- Ti3Ir on AlGaN2(10-10): ML-r2SCAN with HSE06 band edges (remark: this method failed a lab check) electron barrier 1.53 eV
- LaZrO2N in P1: ML-r²SCAN estimated band gap 2.73 eV
- ScAg4 on O-terminated diamond(001): ML-r2SCAN with HSE06 band edges (remark: this method failed a lab check) electron barrier 3.43 eV
- Zn3SeS2 in Imm2, S_Zn center, optimal growth conditions for forming the defect: ML-r2SCAN+rVV10 with HSE06 band edges (remark: further charges may be stable) formation energy with Fermi level in mid gap 2.71 eV